At the ML-r2SCAN+rVV10 level, RuAl(110) on LiTaO3(11−20) (lithium niobate structure) (remark: this method failed a lab check) shows a work of separation of 1.6 J/m².
At the ML-r2SCAN+rVV10 level, LiPd2ScTe2 (space group I-42d, tetragonal) shows a mean electron effective mass of 0.9 electron masses.
According to ML-HSEsol, PbMg7Ge16Te16Se16 (space group C2) has a formation energy of -0.4 eV per atom.
According to ML-RPBE, the (20-1) surface of Bi4As3Se (space group Pm, monoclinic) has a work function of 4.0 eV.
At the ML-RPBE level, the (112) surface of Ni3IrPd12Rh6W2 (space group P4mm, tetragonal) shows an adsorption energy of Cl by RPBE of -1.2 eV.
According to an ML model of a dielectric-dependent hybrid + SOC, the SrTiO3–CaHf0.25Sn0.75O3 heterointerface on a (001) YScO3 substrate (remark: this method failed a lab check) has a hole barrier from the first layer into the second of 1.0 eV.
At the ML-r2SCAN level, a crystalline Ti3ZrN4 gate electrode on a-ZrO2 (remark: a learned potential made the glass; this method failed a lab check) shows an effective work function of 3.6 eV.
At the ML-r2SCAN level, CaAg2S2 (space group P-3m1, trigonal) (remark: without LO-TO splitting) shows a highest zone-center phonon frequency of 267 cm⁻¹.